Task: estimate the ML-r2SCAN+rVV10 with HSE06 band edges result for a film of cobalt(0001) on rutile-type zinc fluoride (110).
Answer: barrier height Φ_Bn 1.7 eV

Task: estimate the ML-r2SCAN+rVV10 with HSE06 band edges result for a film of molybdenum(110) on zabuyelite-type lithium carbonate (001).
Answer: barrier height Φ_Bn 3.3 eV